# Properties predicted by machine learning (not simulated directly)

Calculations on triclinic C16H13ThO4 (space group P-1) with ML-hybrid DFT (HSE06) yield an estimated bandgap energy of 3.76 eV. Calculations on rhombohedral InGa(BS3)2 (space group R-3) with ML-G0W0 with spin-orbit coupling yield an estimated bandgap energy of 2.55 eV. With ML-hybrid DFT (HSE06), we obtain for monoclinic RbGeCl2F (space group Cm) an estimated bandgap energy of 3.61 eV. Calculations on orthorhombic Pt15ZrSe16 (space group Fmm2) with ML-hybrid DFT (HSE06) yield an estimated bandgap energy of 0.88 eV. Calculations on Na2CsZn2TaO6 (space group C2/m) with ML-hybrid DFT (HSE06) yield an estimated bandgap energy of 4.32 eV. Calculations on monoclinic PbGe2Br6 (space group C2/m) with ML-hybrid DFT (HSE06) yield an estimated bandgap energy of 2.97 eV. With ML-hybrid DFT (HSE06), we obtain for C14H9I2NSe (space group P21) an estimated bandgap energy of 3.04 eV. With ML-hybrid DFT (HSE06), we obtain for orthorhombic Cs2Ag2ZrSe4 (space group C222) an estimated bandgap energy of 2.70 eV. Calculations on Gd7H4BiNO5 (space group P21/c) with ML-hybrid DFT (HSE06) yield an estimated bandgap energy of 0.11 eV. Calculations on rhombohedral NiInGaO4 (space group R3m) with an ML model of an optimally tuned hybrid with spin-orbit coupling yield an estimated bandgap energy of 3.11 eV. Calculations on KLaTi2O6 (space group P21/m) with ML-hybrid DFT (HSE06) yield an estimated bandgap energy of 3.93 eV. Calculations on orthorhombic LiCu2PS4 (space group Pmn21) with ML-G0W0 with spin-orbit coupling yield an estimated bandgap energy of 2.62 eV. With ML-G0W0 with spin-orbit coupling, we obtain for tetragonal Ho3Ac(OH)12 (space group P4mm) (remark: 4f levels left out) an estimated bandgap energy of 6.52 eV. Calculations on orthorhombic Ca8Al2In6Se5S15 (space group Cmm2) with ML-hybrid DFT (HSE06) yield an estimated bandgap energy of 2.59 eV. With ML-hybrid DFT (HSE06), we obtain for triclinic C4H12N6O3 (space group P-1) an estimated bandgap energy of 4.86 eV. Calculations on orthorhombic Lu8Se8S3O (space group Immm) with ML-hybrid DFT (HSE06) yield an estimated bandgap energy of 1.96 eV. Calculations on rhombohedral Cd2SrI6 (space group R-3m) with an ML model of an optimally tuned hybrid with spin-orbit coupling yield an estimated bandgap energy of 3.88 eV. With ML-hybrid DFT (HSE06), we obtain for In15Te4IrSe16S4 (space group Pm) an estimated bandgap energy of 1.46 eV. Calculations on ScTaAl (space group P4/nmm) with ML-hybrid DFT (HSE06) yield an estimated bandgap energy of 0.00 eV. Calculations on cubic VZrSb (space group F-43m) with ML-DD-r2SCANH with spin-orbit coupling yield an estimated bandgap energy of 0.49 eV. Calculations on NaMnGe2O6 (space group P2) with ML-G₀W₀@HSE06 with spin-orbit coupling yield an estimated bandgap energy of 3.57 eV. With ML-GW (G₀W₀@r2SCAN), we obtain for orthorhombic HgZnS2 (space group Pmn21) an estimated bandgap energy of 1.54 eV. With ML-hybrid DFT (HSE06), we obtain for orthorhombic CsTl2CoF5 (space group Immm) an estimated bandgap energy of 4.05 eV. With ML-hybrid DFT (HSE06), we obtain for triclinic C15H16Cl2N2Pd (space group P-1) an estimated bandgap energy of 3.61 eV. Calculations on orthorhombic Li7MgGeSe6 (space group Imm2) with ML-hybrid DFT (HSE06) yield an estimated bandgap energy of 0.99 eV. Calculations on GdVO3 (space group Pc) with ML-hybrid DFT (HSE06) yield an estimated bandgap energy of 2.39 eV. With ML-G0W0 with spin-orbit coupling, we obtain for monoclinic Ge2Te3 (space group C2/c) an estimated bandgap energy of 1.46 eV. Calculations on trigonal Ti7Ga3Fe7Te4As7Se14 (space group P3m1) with ML-hybrid DFT (HSE06) yield an estimated bandgap energy of 0.11 eV. Calculations on trigonal PdPtS4 (space group P-3m1) with ML-hybrid DFT (HSE06) yield an estimated bandgap energy of 0.70 eV. Calculations on BaAuScTe3 (space group P21/m) with ML-hybrid DFT (HSE06) yield an estimated bandgap energy of 0.65 eV. Calculations on hexagonal NiIn6As2 (space group P-62m) with ML-hybrid DFT (HSE06) yield an estimated bandgap energy of 0.00 eV. Calculations on cubic V4Re3TcNi4O28 (space group P213) with ML-hybrid DFT (HSE06) yield an estimated bandgap energy of 3.50 eV.